Estimates for ideal, clean interfaces

rhombohedral Pt3Te4(0001) with a cubic Laves phase ScNi2(100) overlayer / ML-estimated r2SCAN+rVV10 / interface separation energy: 2.15 J m-2
half-Heusler TaRuSb(110) with an orthorhombic Rh2S3(010) overlayer / ML-estimated r2SCAN+rVV10 / interface separation energy: 2.95 J m-2
orthorhombic CoGe2(110) with a monoclinic Co2Al9(101) overlayer / ML-estimated r2SCAN+rVV10 / interface separation energy: 3.49 J m-2
orthorhombic PdSi(011) with an orthorhombic PdGe(011) overlayer / ML-estimated r2SCAN+rVV10 / interface separation energy: 2.65 J m-2
orthorhombic Cu2GeTe3(101) with a cubic ZrMo2(100) overlayer / ML-estimated r2SCAN+rVV10 / interface separation energy: 3.29 J m-2
Fm-3m Ac(111) on Fd-3m Si(111) / ML-estimated r2SCAN+rVV10 (remark: this method failed a lab check: work of separation) / interface separation energy: 3.09 J m-2
hexagonal Ho(0001) with a cubic CoSi(100) overlayer / ML-estimated r2SCAN+rVV10 / interface separation energy: 3.72 J m-2
orthorhombic Cu3Sn(001) with an orthorhombic perovskite SrRuO3(010) overlayer / ML-estimated r2SCAN+rVV10 / interface separation energy: 1.7 J m-2
hexagonal LaSeF(10-10) with a hexagonal NbAu2(10-11) overlayer / ML-estimated r2SCAN+rVV10 (remark: this method failed a lab check: work of separation) / interface separation energy: 0.96 J m-2
face-centered cubic Ni(110) with a bcc Na(100) overlayer / ML-estimated r2SCAN+rVV10 / interface separation energy: 1.55 J m-2
antiperovskite Na3OCl(100) with an orthorhombic SrCaSn(100) overlayer / ML-estimated r2SCAN+rVV10 / interface separation energy: 1.24 J m-2
α-BiNbO4(010) with a trigonal MgAl2C2(0001) overlayer / ML-estimated r2SCAN+rVV10 / interface separation energy: 1.05 J m-2
C15 NdMg2(111) with a hexagonal Ta2GaC(0001) overlayer / ML-estimated r2SCAN+rVV10 / interface separation energy: 3.15 J m-2
orthorhombic Ca3VN3(001) with a λ-LaBO3(100) overlayer / ML-estimated r2SCAN+rVV10 / interface separation energy: 1.25 J m-2
Fd-3m HfMo2(110) on Fd-3m PrPt2(110) / ML-estimated r2SCAN+rVV10 / interface separation energy: 4.67 J m-2
Mg(0001) on Ru-ended RuSi(111) (caesium chloride structure) / ML-estimated r2SCAN+rVV10 (remark: this method has passed no lab check, and failed one on pairs that react) / work of interfacial separation per unit area: 2.72 J m-2
tetragonal YB4(100) with a WC-type ZrTe(10-11) overlayer / ML-estimated r2SCAN+rVV10 / interface separation energy: 2.47 J m-2
CaCu5-type YCo5(10-10) with a hexagonal LaCu2(10-10) overlayer / ML-estimated r2SCAN+rVV10 / interface separation energy: 3.54 J m-2
interface between Ce(111) and Ti-terminated 211 MAX-type Ti2SnC(0001) / ML-estimated r2SCAN+rVV10 (remark: this method has passed no lab check, and failed one on pairs that react) / work of interfacial separation per unit area: 2.95 J m-2
tetragonal PrOCl(001) with a cubic GaAs(110) overlayer / ML-estimated r2SCAN+rVV10 / interface separation energy: 0.24 J m-2
fcc Cu(110) with a cubic Nb3Pt(100) overlayer / ML-estimated r2SCAN+rVV10 / interface separation energy: 3.81 J m-2
trigonal SrSb2O6(11-20) with a tetragonal TiH2(112) overlayer / ML-estimated r2SCAN+rVV10 (remark: this method failed a lab check: work of separation) / interface separation energy: 3.04 J m-2
cubic AlSb(110) with a cubic MgSe2(110) overlayer / ML-estimated r2SCAN+rVV10 / interface separation energy: 1.01 J m-2
Bi(0001) on C(001) (diamond structure) / ML-estimated r2SCAN+rVV10 (remark: this method failed its lab check) / work of interfacial separation per unit area: 0.69 J m-2
interface between Ga(010) and tugarinovite-type WO2(100) / ML-estimated r2SCAN+rVV10 (remark: this method has passed no lab check, and failed one on pairs that react) / work of interfacial separation per unit area: 1.48 J m-2
orthorhombic BaPbO3(121) with a rhombohedral KYS2(10-14) overlayer / ML-estimated r2SCAN+rVV10 / interface separation energy: 0.83 J m-2
hexagonal NbB2(0001) with a cubic RuAl(100) overlayer / ML-estimated r2SCAN+rVV10 / interface separation energy: 6.08 J m-2
Pm-3m HoTl(110) on C2221 Y3TaO7(100) / ML-estimated r2SCAN+rVV10 (remark: this method failed a lab check: work of separation) / interface separation energy: 1.8 J m-2
orthorhombic ZrPtGe(100) with a rhombohedral Ni3S2(10-11) overlayer / ML-estimated r2SCAN+rVV10 / interface separation energy: 3.51 J m-2
cubic Cu3TaS4(110) with a tetragonal Cu2WS4(001) overlayer / ML-estimated r2SCAN+rVV10 / interface separation energy: 0.48 J m-2
orthorhombic BaZnOS(110) with a tetragonal CuAlS2(110) overlayer / ML-estimated r2SCAN+rVV10 / interface separation energy: 1.13 J m-2
cubic GaSb(100) with a fcc Pt(110) overlayer / ML-estimated r2SCAN+rVV10 (remark: this method failed a lab check: work of separation) / interface separation energy: 3.26 J m-2